| Formula | Symmetry | Functional | Enthalpy of formation [eV atom⁻¹] |
|---|---|---|---|
| Sc2RhPt3Si4 | P-4m2 | ML-r2SCAN | -1.07 |
| Co3RuN4 | P-43m | ML-r2SCAN | 0.15 |
| KAg3Sr(PtN)6 | P312 | ML-r2SCAN | -0.05 |
| RbCuAm2S4 | Cmcm | ML-r2SCAN+D4 | -1.66 |
| NbMoIrO7 | Amm2 | ML-r2SCAN+rVV10 | -2.02 |
| Zr4Si6Ni3GePt | Pnma | ML-r2SCAN | -0.84 |
| BaIn2Mo7O16 | P-1 | ML-r2SCAN | -2.04 |
| MnAs2O4 | P21/c | ML-r2SCAN+U | -1.57 |
| Sc2MgIr5Te2 | P4/mbm | ML-r2SCAN | -0.55 |
| HfTiW2N4 | P-3m1 | ML-r2SCAN | -1.04 |
| Cu4Pd3O9 | P1 | ML-r2SCAN+rVV10 | -0.63 |
| CuBe2TlSe4 | I-4 | ML-HSE06 | -0.60 |
| Ga4O4(SO4)(OH)2 | Pca21 | ML-r2SCAN | -1.74 |
| HfZr2Ru9 | P4/mmm | ML-r2SCAN | -0.29 |
| RbCuN2 | P42/mmc | ML-r2SCAN | 0.01 |
| Sr7Cu16CdSi8S32 | C2/c | ML-r2SCANh | -1.04 |
| CuAu2AsS4 | I-4 | ML-r2SCAN+rVV10 | -0.02 |
| TmZr4N5 | R-3m | ML-r2SCAN | -1.98 |
| Y3Pd4Al7 | C2/m | ML-r2SCAN | -0.82 |
| Ho4GaSeS2 | P3m1 | ML-r2SCAN | -1.81 |
| HfScN2 | Amm2 | ML-r2SCAN | -2.04 |
| MgHfBr6 | C2/c | ML-r2SCAN+rVV10 | -1.64 |
| HfYRh | P4/nmm | ML-r2SCAN | -0.62 |
| Ba2InYTe5 | R3 | ML-r2SCAN+rVV10 | -1.53 |